Calculated results with some random noise added

monoclinic HfO2 (space group P21/c), substitutional Sn on the Hf site complexed with the Cu interstitial (Sn_Hf–Cu_i) by approximate HSE06 → (1+/1-) charge transition level above the VBM 4.56 eV
Al2O3 (space group C2/m), interstitial Fe diffusion, θ-phase, q = +3, unpaired electrons: 5 by approximate r2SCAN → migration barrier Em in the [0 1 0] direction 0.18 eV
h-BN (space group P63/mmc), substitutional Al on the B site complexed with substitutional C on the B site (Al_B–C_B) by approximate HSE06 → pairing energy (neutral pair from neutral constituents, positive if bound) 0.26 eV
monoclinic Ga2O3, substitutional Ca on the Ga site (Ca_Ga) by approximate HSE06 → (1+/0) charge transition level above the VBM 0.06 eV
4H-SiC, substitutional Be on the Si site complexed with substitutional Cl on the C site (Be_Si–Cl_C) by approximate HSE06 → pairing energy (Fermi level in the middle of the gap, positive if bound) 4.49 eV
CdTe, substitutional Ga on the Cd site complexed with a vacant Te site (Ga_Cd–Va_Te) by approximate HSE06 → pairing energy (neutral pair from neutral constituents, positive if bound) 0.31 eV
ZnSe, substitutional N on the Se site complexed with substitutional N on the Se site (N_Se–N_Se) by approximate HSE06 (remark: the host may rearrange around N_Se–N_Se(+2)) → (3+/2+) charge transition level above the VBM 0.34 eV
C (space group Fd-3m), B on a lattice site complexed with Be on a lattice site (B_C–Be_C) by approximate HSE06 → pairing energy ((B_C–Be_C)^1- formed from B_C^1- + Be_C^0, positive if bound) 1.71 eV
GaN, substitutional F on the N site complexed with substitutional P on the N site (F_N–P_N) by approximate HSE06 → pairing energy (neutral pair from neutral constituents, positive if bound) 0.98 eV
cubic BAs (space group F-43m), vacant B site complexed with the H interstitial (Va_B–H_i) by approximate HSE06 → pairing energy ((Va_B–H_i)^0 formed from Va_B^0 + H_i^0, positive if bound) 2.51 eV
anatase (TiO2), substitutional Al on the Ti site complexed with substitutional N on the O site (Al_Ti–N_O) by approximate HSE06 → (4+/1+) charge transition level below the CBM 2.26 eV
Si, Va_Si-mediated Al_Si diffusion, q = -1 by approximate r2SCAN (remark: In r2SCAN, at the lowest form, the triplet lies only +0.06 eV from the closed shell before it relaxes, and it has a path only in the smaller cell) → barrier to long-range migration in three dimensions 1.36 eV
HfZrO4 (space group Pc), Al on Hf's site next to W on Hf's site, an ordered alloy by approximate HSE06 → (2+/1+) charge transition level above the VBM 0.81 eV
InGaZnO4 (space group P2/m), substitutional Li on the Zn site complexed with a vacant In site (Li_Zn–Va_In), an ordered alloy by approximate HSE06 (remark: the host may rearrange around Li_Zn–v_In(-1); Li_Zn–v_In can rearrange into a lower defect) → (1-/3-) charge transition level above the VBM 1.65 eV
bixbyite In2O3 (space group Ia-3), N on O's site next to Zn on In's site by approximate HSE06 → pairing energy ((N_O–Zn_In)^3+ formed from N_O^4+ + Zn_In^1-, positive if bound) 2.39 eV
α-quartz GeO2 (space group P3121), vacancy of Ge next to a vacancy of O by approximate HSE06 (remark: the host may rearrange around v_Ge–v_O(-4); v_Ge–v_O(-4) may not be converged; v_Ge–v_O can rearrange into a lower defect) → (2-/4-) charge transition level above the VBM 5.48 eV